Estimates from a network trained on simulations for known or invented materials (not first-principles results):

When Ca3YBiS6 (R-3c) (at 300 K) is calculated with ML-r2SCAN+rVV10, the off-diagonal contribution to lattice thermal conductivity in percent is 33.1.
We ran ML-r2SCAN meta-GGA on HfBiLiS$_{4}$ (Imma) (at T = 300 K) and found that its off-diagonal contribution to lattice thermal conductivity in percent is 9.3.
When Eu$_{2}$NiBaF$_{10}$ (I4/mmm) (at T = 300 K) is calculated with ML-r2SCAN meta-GGA, the off-diagonal contribution to lattice thermal conductivity in percent is 29.0.
We ran ML-r2SCAN+U on AlFe(PO4)2 (#6) (temperature: 300 K) and found that its off-diagonal contribution to lattice thermal conductivity in percent is 6.3.
When MnZnBaS$_{3}$ (Cmcm) (at T = 300 K) is calculated with ML-r2SCAN meta-GGA, the off-diagonal contribution to lattice thermal conductivity in percent is 14.7.
We ran ML-r2SCAN+rVV10 on CaFr$_{2}$At$_{4}$ (I4/mmm) (at T = 300 K) and found that its off-diagonal contribution to lattice thermal conductivity in percent is 16.9.
When RhNi$_{2}$SbO$_{6}$ (P2$_{1}$/c) (at T = 300 K) is calculated with ML-r2SCAN meta-GGA, the off-diagonal contribution to lattice thermal conductivity in percent is 5.2.
We ran ML-r2SCAN+rVV10 on SnInNaTe$_{4}$ (I$\bar{4}$) (at T = 300 K) and found that its off-diagonal contribution to lattice thermal conductivity in percent is 9.4.
We ran ML-r2SCAN meta-GGA on LiSrP (P63/mmc) (at 300 K) and found that its off-diagonal contribution to lattice thermal conductivity in percent is 3.3.
We ran ML-r2SCAN+rVV10 on CSbS$_{2}$Br (Pnma) (at T = 300 K) and found that its off-diagonal contribution to lattice thermal conductivity in percent is 20.2.
We ran ML-r2SCAN meta-GGA on Nd3NiGaS7 (P63) (at 300 K) and found that its off-diagonal contribution to lattice thermal conductivity in percent is 11.5.
We ran ML-r2SCAN meta-GGA on ZnCr2S4 (Fd-3m) (at 300 K) and found that its off-diagonal contribution to lattice thermal conductivity in percent is 1.5.
When barium pyrovanadate (C2/m) (at T = 300 K) is calculated with ML-r2SCAN meta-GGA, the off-diagonal contribution to lattice thermal conductivity in percent is 24.8.
We ran ML-r2SCAN+rVV10 on Al8GaAs2P7 (R3m) (at 300 K) and found that its off-diagonal contribution to lattice thermal conductivity in percent is 0.7.
We ran ML-r2SCAN meta-GGA on Na2Cr2P3O9N (P213) (at 300 K) and found that its off-diagonal contribution to lattice thermal conductivity in percent is 33.1.
We ran ML-r2SCAN+U on InCoLa$_{2}$O$_{6}$ (R$\bar{3}$) (at T = 300 K) and found that its off-diagonal contribution to lattice thermal conductivity in percent is 18.2.
When Li3AlTe3 (Cmcm) (at 300 K) is calculated with ML-r2SCAN meta-GGA, the off-diagonal contribution to lattice thermal conductivity in percent is 9.4.
When HfBa$_{2}$Te$_{2}$S$_{2}$ (I4/mmm) (at T = 300 K) is calculated with ML-r2SCAN+rVV10, the off-diagonal contribution to lattice thermal conductivity in percent is 4.3.
When Co$_{2}$ZnNa$_{6}$Se$_{4}$Br$_{4}$ (Cm) (at T = 300 K) is calculated with ML-r2SCAN meta-GGA, the off-diagonal contribution to lattice thermal conductivity in percent is 23.7.
When Mg$_{3}$CaO$_{4}$ (Pmn2$_{1}$) (at T = 300 K) is calculated with ML-r2SCAN meta-GGA, the off-diagonal contribution to lattice thermal conductivity in percent is 2.3.
When lutetium orthophosphate (I4$_{1}$/amd) (at T = 300 K) is calculated with ML-r2SCAN meta-GGA, the off-diagonal contribution to lattice thermal conductivity in percent is 1.9.
When ZnBaSi$_{2}$S$_{6}$ (C2/c) (at T = 300 K) is calculated with ML-r2SCAN meta-GGA, the off-diagonal contribution to lattice thermal conductivity in percent is 19.0.
We ran ML-r2SCAN meta-GGA on LiGd4H3Cl8 (Pm) (at 300 K) and found that its off-diagonal contribution to lattice thermal conductivity in percent is 9.6.
When Cu2CrO4 (P21/c) (at 300 K) is calculated with ML-r2SCAN+U, the off-diagonal contribution to lattice thermal conductivity in percent is 16.3.
We ran ML-r2SCAN meta-GGA on ordered Hf$_{0.5}$Ti$_{0.5}$S$_{2}$ (P$\bar{1}$) (at T = 300 K) and found that its off-diagonal contribution to lattice thermal conductivity in percent is 5.4.
When ordered Hf$_{0.5}$Zr$_{0.5}$O$_{2}$ (I4$_{1}$md) (at T = 300 K) is calculated with ML-r2SCAN meta-GGA, the off-diagonal contribution to lattice thermal conductivity in percent is 5.3.
We ran ML-r2SCAN+U on Ba3As2O6 (I4/mmm) (at 300 K) and found that its off-diagonal contribution to lattice thermal conductivity in percent is 17.9.
When InAlLaN$_{3}$ (P$\bar{4}$m2) (at T = 300 K) is calculated with ML-r2SCAN meta-GGA, the off-diagonal contribution to lattice thermal conductivity in percent is 1.9.
We ran ML-r2SCAN+U+rVV10 on Tc$_{2}$CoO$_{6}$ (C2/m) (at T = 300 K) and found that its off-diagonal contribution to lattice thermal conductivity in percent is 2.5.
We ran ML-r2SCAN+rVV10 on Rb$_{3}$K$_{3}$Te$_{7}$ (P4mm) (at T = 300 K) and found that its off-diagonal contribution to lattice thermal conductivity in percent is 20.8.
We ran ML-r2SCAN meta-GGA on HfCa$_{6}$O$_{8}$ (Fm$\bar{3}$m) (at T = 300 K) and found that its off-diagonal contribution to lattice thermal conductivity in percent is 5.5.
We ran ML-r2SCAN meta-GGA on NaIr2Rh3S8 (R3m) (at 300 K) and found that its off-diagonal contribution to lattice thermal conductivity in percent is 1.7.